Surrogate-model predictions

* Cu3Al (100) covered by neodymium hexaboride (111): surrogate r2SCAN+rVV10 ideal work of separation 2.02 J m-2
* P63/mmc Cd(10-11) on P-4m2 InGaSb2(100) [zincblende (110)]: surrogate r2SCAN+rVV10 (remark: this method failed a lab check: work of separation) ideal work of separation 0.99 J m-2
* YGe3 (001) covered by tungsten mononitride (10-12): surrogate r2SCAN+rVV10 ideal work of separation 3.23 J m-2
* tantalum diarsenide (10-1) covered by Nb5Se4 (110): surrogate r2SCAN+rVV10 ideal work of separation 0.98 J m-2
* cubic cadmium sulfide (100) covered by YCu5 (0001): surrogate r2SCAN+rVV10 (remark: this method failed a lab check: work of separation) ideal work of separation 2.3 J m-2
* Hf2N2S (0001) covered by Ba2NF (01-12): surrogate r2SCAN+rVV10 ideal work of separation 0.54 J m-2
* ditantalum silicide (101) covered by zirconium diboride (0001): surrogate r2SCAN+rVV10 ideal work of separation 5.14 J m-2
* Pnma NiSi(111) on Fm-3m Ag(111): surrogate r2SCAN+rVV10 ideal work of separation 2.23 J m-2
* Mo3Ge (110) covered by tungsten disilicide (001): surrogate r2SCAN+rVV10 ideal work of separation 4.99 J m-2
* P63/mmc YSF(0001) on Cmcm BaZnOS(110): surrogate r2SCAN+rVV10 ideal work of separation 1.1 J m-2
* nickel bromide (0001) covered by ε-GaSe (0001): surrogate r2SCAN+rVV10 ideal work of separation 0.27 J m-2
* molybdenum disilicide (001) covered by titanium disilicide (111) (Fddd): surrogate r2SCAN+rVV10 ideal work of separation 2.65 J m-2